Machine-learning estimates, not calculations

ML-estimated r2SCAN+rVV10 gives TaAs2(10-1) covered by VNi3(001) a work of separation of 3.2 J/m². ML-estimated r2SCAN+rVV10 predicts that Pm-3n Mo3Ga(110) on I23 Bi12GeO20(110) (remark: this method failed a lab check: work of separation) has a work of separation of 2.7 J/m². ML-estimated r2SCAN+rVV10 predicts that cubic CuI(100) covered by Ta2Ni(110) (remark: this method failed a lab check: work of separation) has a work of separation of 2.1 J/m². ML-estimated r2SCAN+rVV10 predicts that Ag2O(110) covered by LiPd(10-11) (remark: this method failed a lab check: work of separation) has a work of separation of 2.5 J/m². ML-estimated r2SCAN+rVV10 predicts that Sr2NBr(0001) covered by CoPt(101) (remark: this method failed a lab check: work of separation) has a work of separation of 0.4 J/m². ML-estimated r2SCAN+rVV10 gives P63/mmc TaS2(0001) on Fm-3m Co(100) a work of separation of 2 J/m². ML-estimated r2SCAN+rVV10 predicts that Mo(110) on fluorite-type BaF2(111) (remark: this method failed a lab check: a work of adhesion's change between two substrates) has a work of separation of 0.7 J/m². ML-estimated r2SCAN+rVV10 predicts that Ti3O(10-11) covered by HfW2(100) has a work of separation of 5.3 J/m². ML-estimated r2SCAN+rVV10 predicts that cubic C(111) covered by ε-GaSe(0001) has a work of separation of 1 J/m². ML-estimated r2SCAN+rVV10 gives Ir(001) on Al-terminated 211 MAX-type V2AlC(0001) (remark: this method has passed no lab check, and failed one on pairs that react) a work of separation of 5.5 J/m². ML-estimated r2SCAN+rVV10 gives Rb2Te(111) covered by PbS(110) a work of separation of 0.4 J/m². ML-estimated r2SCAN+rVV10 gives AgScO2(0001) covered by BP(111)B a work of separation of 1.9 J/m². ML-estimated r2SCAN+rVV10 gives CaS(100) covered by PbCl2(100) a work of separation of 0.6 J/m². ML-estimated r2SCAN+rVV10 gives P63/mcm Ti5Si3(10-10) on Imm2 Cu2SnTe3(010) a work of separation of 2.1 J/m². ML-estimated r2SCAN+rVV10 gives P63/mcm Hf5Ge3(0001) on P6322 BaAl2O4(0001) (remark: this method failed a lab check: work of separation) a work of separation of 1.9 J/m². ML-estimated r2SCAN+rVV10 gives CdTe(100) covered by SrNb4O6(001) (remark: this method failed a lab check: work of separation) a work of separation of 0.9 J/m². ML-estimated r2SCAN+rVV10 gives MgNb2O6(100) covered by TiO2(101) [I4_1/amd] a work of separation of 1 J/m². ML-estimated r2SCAN+rVV10 gives Fm-3m HfN(100) on P6/mmm TaB2(10-12) a work of separation of 4.2 J/m². ML-estimated r2SCAN+rVV10 predicts that P-3m1 Sb2Te(0001) on P43212 ZnP2(001) (remark: this method failed a lab check: work of separation) has a work of separation of 0.4 J/m². ML-estimated r2SCAN+rVV10 gives NdRhO3(001) covered by Hf5Al3N(10-10) (remark: this method failed a lab check: work of separation) a work of separation of 4.8 J/m². ML-estimated r2SCAN+rVV10 gives Lu(10-11) covered by MoB(001) a work of separation of 3.8 J/m². ML-estimated r2SCAN+rVV10 predicts that Pd(001) on valentinite-type Sb2O3(100) (remark: this method failed a lab check: a work of adhesion's change between two substrates) has a work of separation of 0.9 J/m². ML-estimated r2SCAN+rVV10 gives Sr(10-11) covered by TmTl(100) a work of separation of 1.7 J/m². ML-estimated r2SCAN+rVV10 predicts that Fm-3m PbF2(110) on I-42m Cu2CdGeSe4(001) has a work of separation of 0.3 J/m².